{"formula": "P21/m MoTe2(001) on Pm-3m ScPd3(111)", "xc": "ML-r2SCAN+rVV10", "remark": "this method failed a lab check", "work of separation [J/m²]": 1.49}
{"formula": "a-Si0.63B0.19Al0.18Ox", "xc": "ML-r2SCAN+rVV10", "remark": "a learned potential made the glass", "mass density (ρ) [g cm⁻³]": 2.21}
{"formula": "a-Ge–Si–As–S (2 at.% Ge, 13 at.% Si, 22 at.% As and 63 at.% S)", "xc": "ML-r2SCAN+D3", "remark": "a learned potential made the glass", "energy of formation [eV/atom]": -0.30}
{"formula": "As1 Pt1 Sr1", "sg": "C2", "case": "(110) facet", "xc": "ML-r2SCAN+rVV10", "workfunction [eV]": 2.59}
{"formula": "monolayer h-BN on Co(0001)", "xc": "ML-r2SCAN+rVV10", "unrelaxed work of adhesion [J/m²]": 0.86}
{"formula": "rhombohedral NaInS2(10-14)/orthorhombic LaYO3(001)", "xc": "ML-r2SCAN+rVV10 with HSE06 band edges", "VBO (NaInS2 − LaYO3) [eV]": 0.32}
{"formula": "Cr1 N3 Pr1", "sg": "C2/c", "case": "(11-1) facet", "xc": "ML-r²SCAN", "remark": "4f levels left out", "ionization potential (IP) [eV]": 4.66}
{"formula": "Mg0.0625Zn0.9375O/Mg0.1875Zn0.8125O interface, (10−10) orientation, at the in-plane lattice constant of ZnO", "xc": "ML-HSE06 + SOC", "remark": "this method failed a lab check", "VBO (Mg0.0625Zn0.9375O − Mg0.1875Zn0.8125O) [eV]": 0.12}
{"formula": "Ac1 Cl1 O3 Ti1", "sg": "C2/m", "case": "(001) facet", "xc": "ML-r²SCAN", "ionization potential (IP) [eV]": 7.01}
{"formula": "film of Ti3Sb on diamond(001)", "xc": "ML-r²SCAN", "interfacial energy γ [J/m²]": 2.82}
{"formula": "La4Co3RuO12", "sg": "P-1", "xc": "ML-r2SCAN+U", "predicted bandgap energy [eV]": 0.57}
{"formula": "Y2C3Sb", "sg": "C2/m", "xc": "ML-r²SCAN", "remark": "without LO-TO splitting", "maximum zone-center phonon frequency (no LO-TO splitting) [1/cm]": 1711}